Estimates for ideal, clean interfaces

trigonal PtSe₂(0001) on a tetragonal TaAs(101) substrate was studied in surrogate r2SCAN+rVV10, where its separation work equals 0.92 J m-2. cubic Na(110) on a cubic KZnF₃(110) substrate was studied in surrogate r2SCAN+rVV10 (remark: this method failed a lab check: work of separation), where its separation work equals 0.84 J m-2. Within surrogate r2SCAN+rVV10, hexagonal Ru(0001) on a hexagonal Sc₅Ge₃(101̄0) substrate is found to have a separation work of 4.17 J m-2. Within surrogate r2SCAN+rVV10, tetragonal Ta₂Si(101) on a cubic TbHg(100) substrate is found to have a separation work of 2.99 J m-2. Within surrogate r2SCAN+rVV10, trigonal Ti₂O(0001) on a cubic VRh₃(111) substrate is found to have a separation work of 5.6 J m-2. Within surrogate r2SCAN+rVV10, cubic TiTc(100) on a cubic Co₂MnGe(100) substrate is found to have a separation work of 5.58 J m-2. tetragonal MoO₂(100) on a tetragonal CuAlSe₂(103) substrate was studied in surrogate r2SCAN+rVV10 (remark: this method failed a lab check: work of separation), where its separation work equals 1.41 J m-2. cubic Al(111) on a tetragonal MnF₂(100) substrate was studied in surrogate r2SCAN+rVV10 (remark: this method failed a lab check: work of separation), where its separation work equals 0.85 J m-2.